Learned estimates of DFT results for known or invented materials:

## IrClF₃ (P2₁/c, no. 14)
ML-DFT (r2SCAN) results
remark: without LO-TO splitting
highest Γ-point phonon frequency: 625 cm^-1